Crystal	Symmetry	System	Theory	Remark	Result
MoP2S2(10-12) surface	P63/mmc, #194	from the bulk band edges	ML-r2SCAN+rVV10	-	ionisation energy 5.33 eV
Fm-3m Rb2S(111) on R-3m CaCN2(01-12)	-	-	ML-r2SCAN+rVV10	this method failed a lab check	work per unit area to separate the interface into two free surfaces 0.29 J/m2
InAlO3	P63/mmc	Sn on In's site	ML-r2SCAN with HSE06 band edges	further charges may be stable	donor level (0/+) above E_v 3.95 eV
NbW(131) surface	Cmmm, #65	-	ML-r2SCAN	-	workfunction 4.14 eV
Ba2Na2In6Si3O21	P21/c, #14	at 300 K	ML-r2SCAN	-	lattice contribution to thermal conductivity in the isotopically pure limit 1.33 W/m-K
HfCo2Ni	P4/mmm, #123	-	ML-r2SCAN	-	free-carrier plasma frequency 4.02 eV
Lu2Al3In15Sb20(110) surface	Cmmm, #65	from the bulk band edges	ML-r2SCAN+rVV10	-	ionisation energy 4.69 eV
PaBi2SbO8(01-12) surface	R3, #146	-	ML-r2SCAN+rVV10	-	γ_surf 1.00 J/m2